Rough figures, taken from calculations and perturbed at random.

For the highest TS energy among impurity hops for Ga migration by the vacancy mechanism in YOF (R-3m, rhombohedral, on Y's site, paired with a vacancy of Y, charge -3), the approximate HSE06 value is about 2.08 eV.
For reference, the approximate HSE06 complex binding energy for (Al_Si–C_Si)⁻¹ formed from Al_Si⁻¹ + C_Si⁰ (positive means attraction) for a C–Al defect pair (C_Si–Al_Si) in beta-Si3N4 is 0.70 eV.
For a Zn–Zn defect pair (Zn_Cu–Zn_Cu) in cuprite Cu2O, the donor level (0/+1) above E_v at the approximate r²SCAN level of theory is -0.42 eV.
In approximate HSE06, the energy of partitioning from GaAs into AlAs associated with the Sn-on-Al or Sn-on-Ga substitutional defect at the interface of AlAs on (001) GaAs (1.56·10¹⁴ at./cm²) is -0.26 eV.
The value we adopt for the approximate HSE06 donor level (0/+1) above E_v of a Nb–La defect pair (Nb_Hf–La_Hf) in monoclinic HfO2 (P21/c, No. 14) is 0.29 eV.
Question: For Au migration by the interstitial mechanism in BAs (F-43m, zinc-blende, charge +1), what is the barrier to long-range migration in three dimensions in approximate r²SCAN? Answer: 0.37 eV.
Next is the Al0.25Ga0.75As-on-GaAs(001) heterointerface, where approximate HSE06 puts the valence-band edge of Al0.25Ga0.75As above that of GaAs at 0.06 eV.
In the approximate r2SCAN+rVV10 with HSE06 band edges description of Al3Sc(111) on YAlO3(100) (orthorhombic perovskite structure), the n-SBH is about 2.88 eV.
